Machine-learning estimates, not calculations

4H-SiC, Y substituting for C neighboring a F interstitial defect by ML-predicted HSE (remark: shallow levels aren't counted) -> (2+/1+) charge transition level above the VBM 1.01 eV